Output of a DFT surrogate.

When strontium titanium oxide (Sr4TiO6) (#167) is calculated with ML-r2SCAN, the ΔEf is -3.16 eV/atom. When the (001) surface plane of MoVAgTeO8 (#2) is calculated with an ML model of the study of adsorption in HSE06+D4 (starting from r2SCAN's structures), the E_ads(O) from HSE06+D4 is 3.71 eV. When amorphous Ge–As–Te–Se (7 at.% Ge, 22 at.% As, 20 at.% Te and 51 at.% Se) is calculated with an ML model of a learned potential, the dens. is 4.52 g/cm^3. When the (10-10) surface plane of rubidium oxide (Rb6O) (#164) is calculated with ML-r2SCAN, the surface formation energy is 0.06 J/m2. We ran ML-r2SCAN, quasi-harmonic to first order on NbC (Fm-3m) and found that its mean linear thermal expansion coefficient at 300 K from r2SCAN is 6.5 10⁻⁶/K. We ran ML-BEEF-vdW, on RPBE's structures on the (10-10) surface plane of niobium sulfide (Nb3S4) (#176) and found that its energy of adsorption Ead of hydrogen at the BEEF-vdW level is -0.95 eV. We ran ML-r2SCAN with HSE06 band edges on TaRu on 4H-SiC(000-1) (remark: this method failed a lab check) and found that its n-SBH is 1.18 eV. We ran ML-r2SCAN+rVV10 on Pm-3m RbMnF3(110) on F-43m InP(111)B (remark: this method failed a lab check) and found that its interface separation energy is 0.67 J/m2. We ran ML-r2SCAN on La2Y2Al2Ga3Ag3 (Cmm2) and found that its ħω_p is 2.70 eV. We ran ML-r2SCAN+rVV10 on amorphous Ga11P3Se86 (remark: a learned potential made the glass) and found that its formation energy is -0.09 eV/atom. We ran ML-r2SCAN+rVV10 on TaC(100) deposited on Er2O2Se(01-11) (remark: this method failed a lab check) and found that its interface separation energy is 1.10 J/m2. When K on Ra's site in Ra2YGaTe5 (Cmc21) is calculated with ML-r2SCAN+rVV10 with HSE06 band edges (remark: further charges may be stable), the acceptor level (0/-1) above Ev is 0.10 eV.